SrTe (100) on BaMg2Bi2 (0001) by ML-r2SCAN+rVV10 with HSE06 band edges => Ev(SrTe) - Ev(BaMg2Bi2) -1.56 eV
Ba3MgSb2O9 in Amm2, Sb and Mg on each other's sites, charge: 0 by ML-r2SCAN => energy cost of swapping two nearby atoms 1.80 eV
amorphous Sr44Al36Bi11Y9 oxynitride with 54% N by ML-r2SCAN (remark: a learned potential made the glass) => εs 15.0
BiCe3Te2 in Immm by ML-r2SCAN => room-temperature resistivity 35.1 micro-ohm cm
SrRhPd2B in No. 123, Pd vacancy migration, path: the easiest by ML-r2SCAN on a learned potential's paths => Em 1.57 eV
amorphous Si97La3 oxide by ML-r2SCAN (remark: a learned potential made the glass) => formation energy per atom -2.95 eV per atom
HfZr9Ga2 in Amm2, (100) surface by an ML model of the study of adsorption in HSE06+D4 (starting from r2SCAN's structures) => energy change on hydrogen adsorption using the HSE06 hybrid functional with Grimme's D4 dispersion -1.43 eV
amorphous SiO2/HfO2 with a mixed-oxide dipole layer (50% In, 50% W) by ML-r2SCAN (remark: a learned potential made the glass; this method failed a lab check; the HfO2 is largely crystalline) => threshold-voltage change (ΔVTH) -0.205 V
Tl (10-10)/ML SnS junction by ML-r2SCAN+rVV10 with HSE06 band edges (remark: this method failed a lab check) => Schottky barrier to the conduction band 0.66 eV
Ni2RhGe in No. 123 by ML-r2SCAN => bulk elastic modulus 219 GPa
Zn4Te3Se in P-43m by ML-r2SCAN+rVV10 => hole eff. mass 0.52 mₑ
amorphous B19Te35Se46 by ML-r2SCAN with HSE06's shift (remark: a learned potential made the glass; this method failed a lab check) => predicted optical band gap (Tauc) 1.07 eV